Estimates, from a fitted model

For each compound: ML-estimated shear modulus [GPa]; ML-estimated bulk modulus [GPa]; ML-estimated thermal conductivity k [W/mK]
tetragonal Fe0.4Co0.6Pt (#123), 90, 220, 59
Yb6Si8O25, 62, 127, 5.2
Fe2Se3O12, 30, 47.1, 4.11
WV0.4Mo0.6, 130, 273, 122
Nd2S2O9, 41, 88, 2.52
Cr3N, 120, 225, 9.0
Na0.6Li0.4F, 35, 54, 7.3
ScTaO4, 90, 195, 5.1
SiB2Au5, 30, 145, 23.1
cubic RbCuF3, 29, 54, 2.34
monoclinic EuVS2O8 (#11), 30, 51, 2.76
Mo1.95W0.05N, 110, 333, 21.1
Ti3Si0.7Ge0.3C2, 140, 176, 34.0
ZrSc2, 32, 65, 14.2
Na4VTe3F21, 10, 17.9, 0.92
Mg2Si0.44Sn0.44Ge0.11Bi0.01, 40, 48.6, 2.99
Rb2HfI6, 6.3, 12.1, 0.497
cubic Ti0.84Pd0.16 (#229), 50, 123, 13.8
ZrTl3As9Pb3Se20, 15, 30.5, 0.479
ZrWFe, 70, 185, 15.4
La3VNiB2O11, 55, 130, 2.37
AsGeRh, 80, 151, 7.4
Zn0.05Mg1.95Si0.79Sn0.2Sb0.01, 43, 52, 3.38
K0.4Na0.6, 1.7, 5.2, 62
La3Mn4Sb4, 30, 56, 2.26
MgIn3, 11, 41.1, 87
LiCa1.6Ba0.4InSi2, 37, 48.8, 1.52
In1.3Mg4.7, 17, 39.4, 67
SnAu3, 21, 116, 40.6
La2CoCu2Te2O12, 51, 112, 2.40
Si3SnS4, 20, 35.2, 1.72
Cr0.5P1.5O3, 25, 33.8, 3.93